Within ML-r2SCAN + spin-orbit coupling, RaMgSbH (Ama2) is found to have a CB spin-splitting coefficient α of 0.1904 eV Å.
Cs2BiCrO4(PO4) (Ibca) was studied in ML-r2SCAN + spin-orbit coupling, where its CB spin-splitting coefficient α equals 0.0000 eV Å.
Cs3Na3Lu2Br12 (P4_12_12) was studied in ML-r2SCAN + spin-orbit coupling, where its CB spin-splitting coefficient α equals 0.0725 eV Å.
Ba2CrSbO6 (P6_3/mmc) was studied in ML-r2SCAN + spin-orbit coupling, where its CB spin-splitting coefficient α equals 0.0001 eV Å.